Surrogate-model predictions

[estimated r2SCAN+rVV10] Pm-3m BaZrO3(110) on P42/mnm MnF2(100): ideal work of separation = 1.4 J/m2
[estimated r2SCAN+rVV10] P63/mmc ZrNi3(10-10) on Cmcm CrB(021): ideal work of separation = 5.5 J/m2
[estimated r2SCAN+rVV10] ZrAl3(001) [I4/mmm] deposited on Cr3Si(100) [Pm-3n]: ideal work of separation = 3.6 J/m2
[estimated r2SCAN+rVV10] KBr(110) [Fm-3m] deposited on HfSe2(0001) [P-3m1]: ideal work of separation = 0.2 J/m2
[estimated r2SCAN+rVV10] BaSnO3(110) [Pm-3m] deposited on PtAs2(110) [Pa-3]: ideal work of separation = 1.5 J/m2
[estimated r2SCAN+rVV10] P21/m ZrSe3(101) on Pnma GeS(100): ideal work of separation = 0.3 J/m2
[estimated r2SCAN+rVV10] Co(0001)/YAlO3(100) (remark: this method failed a lab check: a work of adhesion's change between two substrates): ideal work of separation = 1.4 J/m2
[estimated r2SCAN+rVV10] MoS2(0001) [R3m] deposited on KLaO2(0001) [R-3m]: ideal work of separation = 0.3 J/m2